Approximate values: calculated results with some random noise added.

The value we adopt for the approximate DFT-HSE06 transition level above valence band (-1/-3) of a complex of a missing Zr atom and P at the Si position (VZr–PSi) in ZrSiO4 (I41/amd, no. 141) (remark: P_Si–v_Zr can rearrange into a lower defect) is about 2.3 eV.
Note on a complex of a missing Ga atom and Si at the Ga position (VGa–SiGa) in GaN: transition level above valence band (0/-1) with approximate DFT-r2SCAN is about 1.2 eV.
Density functional theory with approximate DFT-HSE06 puts the transition level above valence band (+1/0) for a complex of Fe at the Ga position and Be at the Ga position (FeGa–BeGa) in β-Ga2O3 at 0.44 eV.
The approximate DFT-HSE06 value of the transition level above valence band (+1/0) for a complex of a H interstitial defect and Mg at the Si position (H_i–Mg_Si) in 4H-SiC is 0.2 eV.
The approximate DFT-r2SCAN transition level above valence band (0/-1) for a complex of a H interstitial defect and substitutional Zn (H_i–Zn_Si) in Si is about 0.28 eV.
Checked the approximate DFT-r2SCAN transition level above valence band (-1/-3) for F on O's site in wurtzite BeO (P63mc) (remark: some electrons of F_O(-3) may be the host's own) and got about 7.86 eV.
The short answer is that the approximate PBE0 transition level above valence band (+2/+1) for a complex of S at the O position and C at the O position (SO–CO) in monoclinic HfO2 (remark: a level of C_O–S_O may be missing) is 3.06 eV.
Approximate PBE0 puts the transition level above valence band (+1/0) for a complex of a missing O atom and Nb at the Zr position (VO–NbZr) in monoclinic ZrO2 at about 4.15 eV.
The predicted transition level above valence band (+1/0) for a complex of S at the O position and C at the O position (SO–CO) in quartz (SiO2) (P3221, no. 154), using approximate PBE0, is about 4.03 eV.
Our approximate PBE0 estimate of the transition level above valence band (+3/+1) for a complex of a missing Mg atom and N at the O position (VMg–NO) in MgO (remark: N_O–v_Mg(+3) can rearrange into a lower defect; N_O–v_Mg can rearrange into a lower defect) is 1.26 eV.
Using approximate DFT-r2SCAN, we find that the transition level above valence band (+2/+1) for a complex of Cl at the O position and Ca at the Zr position (ClO–CaZr) in monoclinic ZrO2 (P21/c, no. 14) (remark: the host may rearrange around Ca_Zr–Cl_O(+2); a lower state of Ca_Zr–Cl_O(+2) may be missing; the host may rearrange around Ca_Zr–Cl_O(+1)) is about -0.41 eV.
Checked the approximate DFT-HSE06 transition level above valence band (-1/-3) for a complex of Sc at the Hf position and Ca at the Hf position (ScHf–CaHf) in m-HfO2 (remark: the host may rearrange around Ca_Hf–Sc_Hf(-1)) and got about 1.31 eV.
Method: approximate PBE0; property: transition level above valence band (+1/0); structure: a complex of Mg at the Al position and Ca at the Al position (MgAl–CaAl) in alpha-Al2O3 (remark: the host may rearrange around Ca_Al–Mg_Al(+1)); value: 0.80 eV.
For a complex of a Zn antisite on the Ga site and a Zn antisite on the Ga site (ZnGa–ZnGa) in ZnGaInO4 (P2/m, no. 10, ordered alloy), the transition level above valence band (-1/-2) expected from approximate PBE0 is about 1.67 eV.
What does approximate DFT-r2SCAN give for the transition level above valence band (+1/0) of a complex of N at the O position and N at the O position (NO–NO) in corundum (Al2O3)? 1.60 eV.
Note on a complex of a missing Si atom and As at the Si position (VSi–AsSi) in alpha-quartz SiO2 (P3221, no. 154) (remark: As_Si–v_Si(-1) has rearranged away from the named sites; the host may rearrange around As_Si–v_Si(-1); As_Si–v_Si(-3) may not be converged): transition level above valence band (-1/-3) with approximate DFT-HSE06 is about 5.21 eV.
For a complex of Ti at the Hf position and S at the O position (TiHf–SO) in baddeleyite-type HfO2, the approximate DFT-HSE06 transition level above valence band (+4/+2) is about 1.72 eV.
Based on approximate DFT-HSE06, the transition level above valence band (+1/0) for a complex of a missing Mo atom and P at the S position (VMo–PS) in 2H-MoS2 (remark: P_S–v_Mo(+1) can rearrange into a lower defect; P_S–v_Mo(0) can rearrange into a lower defect; P_S–v_Mo can rearrange into a lower defect; at or just beyond a band edge in HSE06) is estimated at -0.64 eV.
